Estimated by a model fitted to DFT

crystal & functional & remark & result \\
\hline
R-3m LiPb(11-20) on I-42d ZnGeAs2(110) & estimated r²SCAN+rVV10 & this method failed a lab check: work of separation & work of separation per unit area 0.89 J/m² \\
I41md NbP(001) on P-421c Pd4S(100) & estimated r²SCAN+rVV10 & - & work of separation per unit area 4.26 J/m² \\
ZnWO$_{4}$(010)–RuAl(110) interface & estimated r²SCAN+rVV10 & this method failed a lab check: a work of adhesion's change between two substrates & interface separation energy 1.19 J/m² \\
RuAl(111) [Pm$\bar{3}$m]/XeF$_{3}$(10$\bar{1}$) [P2$_{1}$/c] junction & estimated r²SCAN+rVV10 & this method failed a lab check: work of separation & work of separation per unit area 5.27 J/m² \\
NbAs(001) [I4$_{1}$md]/CaTiO$_{3}$(010) [Pnma] junction & estimated r²SCAN+rVV10 & this method failed a lab check: work of separation & work of separation per unit area 2.75 J/m² \\
Ce(111) on Al2O3(100) (β-gallia structure) & estimated r²SCAN+rVV10 & this method failed a lab check: a work of adhesion's change between two substrates & interface separation energy 1.03 J/m² \\
Pm-3m CoGa(110) on Pca21 HfO2(110) & estimated r²SCAN+rVV10 & this method failed a lab check: work of separation & work of separation per unit area 1.51 J/m² \\
MnPd(001) [P4/mmm]/WSe$_{2}$(0001) [P6$_{3}$/mmc] junction & estimated r²SCAN+rVV10 & this method failed a lab check: work of separation & work of separation per unit area 0.96 J/m² \\
Ti(10$\bar{1}$0) [P6$_{3}$/mmc]/FeNi(100) [P4/mmm] junction & estimated r²SCAN+rVV10 & - & work of separation per unit area 4.61 J/m² \\
CoAl(110) [Pm$\bar{3}$m]/Pt$_{3}$Ge(112) [I4/mcm] junction & estimated r²SCAN+rVV10 & - & work of separation per unit area 3.87 J/m² \\
LaGa$_{2}$(10$\bar{1}$1) [P6/mmm]/BaPdS$_{2}$(110) [Cmcm] junction & estimated r²SCAN+rVV10 & this method failed a lab check: work of separation & work of separation per unit area 1.01 J/m² \\
Ti$_{4}$O$_{5}$(100) [I4/m]/ThGe(100) [Fm$\bar{3}$m] junction & estimated r²SCAN+rVV10 & - & work of separation per unit area 1.94 J/m² \\
LuRh$_{2}$(111) [Fd$\bar{3}$m]/YAlO$_{3}$(110) [Pnma] junction & estimated r²SCAN+rVV10 & this method failed a lab check: work of separation & work of separation per unit area 2.28 J/m² \\
Sb(0001) [R$\bar{3}$m]/AlNbO$_{4}$(110) [C2/m] junction & estimated r²SCAN+rVV10 & this method failed a lab check: work of separation & work of separation per unit area 0.35 J/m² \\
Fm-3m ThP(100) on Fd-3m Ge(111) & estimated r²SCAN+rVV10 & this method failed a lab check: work of separation & work of separation per unit area 1.51 J/m² \\
TaC(100) [Fm$\bar{3}$m]/SrTiO$_{3}$(100) [Pm$\bar{3}$m] junction & estimated r²SCAN+rVV10 & this method failed a lab check: work of separation & work of separation per unit area 1.37 J/m² \\
Ce(001) on LaPO4(001) (monazite structure) & estimated r²SCAN+rVV10 & this method failed a lab check: a work of adhesion's change between two substrates & interface separation energy 1.19 J/m² \\
VNi$_{3}$(001) [I4/mmm]/NiSi(001) [Pnma] junction & estimated r²SCAN+rVV10 & - & work of separation per unit area 4.42 J/m² \\
Ti$_{5}$Si$_{4}$(001) [P4$_{1}$2$_{1}$2]/FePd(001) [P4/mmm] junction & estimated r²SCAN+rVV10 & - & work of separation per unit area 4.55 J/m² \\
VIr$_{3}$(110) [Pm$\bar{3}$m]/W(111) [Im$\bar{3}$m] junction & estimated r²SCAN+rVV10 & - & work of separation per unit area 6.52 J/m² \\
I4/mmm Gd2BiO2(101) on P63/mmc Os(0001) & estimated r²SCAN+rVV10 & - & work of separation per unit area 2.2 J/m² \\
CdO(100) [Fm$\bar{3}$m]/C(100) [Fd$\bar{3}$m] junction & estimated r²SCAN+rVV10 & - & work of separation per unit area 3.19 J/m² \\
R-3m As(0001) on P63/mmc MoSe2(0001) & estimated r²SCAN+rVV10 & this method failed a lab check: work of separation & work of separation per unit area 0.32 J/m² \\
Nb$_{3}$Te(100) [Pm$\bar{3}$n]/Pd$_{3}$B(001) [Pnma] junction & estimated r²SCAN+rVV10 & - & work of separation per unit area 3.55 J/m² \\